Surrogate-model predictions

Compound & Symmetry & Case & Functional & Remark & Result \\
\hline
SiGe, ordered as zinc blende (the real alloy is random) & - & single As atom replacing Si immediately neighbouring Ru substituting for Ge & ML-HSE06 & - & binding energy for all-neutral constituents 0.84 eV \\
zinc-blende GaAs & F-43m & Y on Ga's site next to interstitial O & ML-estimated HSE06 & - & charge-neutral pair binding energy 0.32 eV \\
CaF2 & Fm-3m & Br atom at an interstitial site [+1], fluorite-type & ML-estimated HSE06 & - & migration enthalpy 1.18 eV \\
diamond cubic Si & Fd-3m & Pd substituting for Si paired with an interstitial Na atom at nearest-neighbour distance & ML-predicted HSE06 & - & binding energy (positive if they attract) (between neutral defects) 0.86 eV \\
BN & P63/mmc & Ru migration by the interstitial mechanism, hexagonal, charge 0 & ML-estimated r2SCAN & - & migration barrier 0.29 eV \\
θ-Al2O3 & - & interstitial Cu atoms, q = 0 & estimated HSE06 & - & diffusion barrier 0.14 eV \\
tetragonal SrTiO3 & I4/mcm & magnesium in place of one titanium atom paired with zinc replacing a titanium atom & ML-estimated HSE06 & - & energy released by the reaction Mg_Ti(-2) + Zn_Ti(0) → Mg_Ti–Zn_Ti(-2) 0.22 eV \\
low quartz (SiO2) & - & substitutional Si on the O sublattice beside substitutional Hf on the Si sublattice & surrogate HSE06 & shallow levels aren't counted & -1/-2 ionization level above the VBM 5.57 eV \\
C-type Sc2O3 & - & C_O-Cu_i pair & ML-predicted HSE06 & - & neutral binding energy 3.43 eV \\
hafnon, HfSiO4 & - & Mg on Hf's site next to Nb on Hf's site & ML-estimated HSE06 & - & binding energy with the Fermi level at the valence band's top -0.18 eV \\
zinc-blende ZnS & F-43m & Ti in place of one Zn atom paired with a Cl interstitial & surrogate HSE06 & shallow levels aren't counted & transition level above valence band (0/-1) 2.5 eV \\
ferroelectric orthorhombic HfO2 & - & Si occupying one Hf site paired with one In atom in place of a host Hf atom at nearest-neighbour distance & ML-predicted HSE06 & shallow levels aren't counted & energy of the +1/0 transition above the valence band top 0.63 eV \\
GaP & F-43m & Pd interstitial in charge state +2, zinc-blende & ML-HSE06 & - & long-range migration barrier 0.83 eV \\
α-beryllium oxide & - & complex of substitutional chlorine on the oxygen site and the vanadium interstitial & estimated HSE06 hybrid DFT & shallow levels aren't counted & transition level above valence band (+2/+1) 5.8 eV \\
2H-WSe2 & - & Lu at a site normally held by W directly beside Al at a site normally held by W & estimated HSE06 & - & binding energy (attraction positive) for Al_W(-1) + Lu_W(-1) → Al_W–Lu_W(-2) 0.4 eV \\
wurtzite ZnO & - & complex of a vacancy on the O site and interstitial Cu & ML-predicted HSE06 & shallow levels aren't counted & +3/+1 ionization level above the VBM 0.97 eV \\
baddeleyite (ZrO2) & - & S-on-O substitution and one Si atom in place of a host Zr atom on neighbouring sites & ML-predicted HSE06 & - & binding energy (positive if they attract) (S_O(+2) + Si_Zr(0) → S_O–Si_Zr(+2)) 1.89 eV \\
AlN & P63mc & 0 state of vacancy-mediated S_N (V_N partner), wurtzite & surrogate r2SCAN & - & rate-limiting migration barrier 5.1 eV \\
HfZrO4 & Pc & Br_O-Sr_Hf complex, an ordered alloy & surrogate HSE06 & shallow levels aren't counted & position of the +4/+3 level above the VBM 0.36 eV \\
3C-SiC & - & O on Si's site next to Sn on Si's site & surrogate HSE06 & shallow levels aren't counted & +1/0 charge-state transition energy above the VBM 1.13 eV \\
MgO & Fm-3m & interstitial S diffusion, rock-salt, charge -2 & ML-r2SCAN & - & energy barrier for diffusion (excluding formation) 1.84 eV \\
cassiterite (SnO2) & - & complex of Al substituting for Sn and Mg at a Sn site & surrogate HSE06 & - & association energy for Al_Sn(0) + Mg_Sn(+1) → Al_Sn–Mg_Sn(+1) 1.01 eV \\
rutile TiO2 & P42/mnm & C on Ti's site next to interstitial Fe & ML-predicted HSE06 & shallow levels aren't counted & depth of the 0/-1 level below the CBM 0.37 eV \\
ZrSiO4 & - & Zn(i) in charge state +2, zircon-type & ML-HSE06 & - & rate-limiting migration barrier 0.09 eV \\